Neural-network predictions for known or invented materials:

1. NiAu7Zn4 in P-1: ML-r²SCAN plasma frequency 5.9 eV
2. Ti2Au3Al in P-4m2: ML-r²SCAN, from the Fermi surface mean free-carrier plasma frequency ω_pl 3.4 eV
3. PdV2Se6 in C2/m: ML-r²SCAN+rVV10 plasma frequency 1.9 eV
4. Ca8Ga2Ge in C2/m: ML-r²SCAN plasma frequency 1.8 eV
5. Y3CrAl3P2 in P-62m: ML-r²SCAN plasma frequency 1.5 eV
6. Ti4In2Rh3W6 in P4_2/mcm: ML-r²SCAN plasma frequency 3.1 eV
7. SrIrCu2Ho in P4/mmm: ML-r²SCAN plasma frequency 3.9 eV
8. Y2ScVFe5 in P1: ML-r²SCAN intraband plasma energy at the r2SCAN level 2.2 eV
9. Ti2IrAg5 in Pbam: ML-r²SCAN plasma frequency 3.0 eV
10. La2Ga3Si4 in Cmce: ML-r²SCAN plasma frequency 3.7 eV
11. TiSr3Zn8 in P3m1: ML-r²SCAN plasma frequency 2.9 eV
12. Y4CuIn8 in Pmm2: ML-r²SCAN plasma frequency 3.7 eV
13. SrScGe3Pd6 in Cmcm: ML-r²SCAN plasma frequency 3.3 eV
14. Y4Ni3Ga16 in P4/mmm: ML-r²SCAN plasma frequency 3.5 eV
15. Sn7Zn in I4/mmm: ML-r²SCAN plasma frequency 7.2 eV
16. HfCu5Zn in P4/mmm: ML-r²SCAN plasma frequency 5.1 eV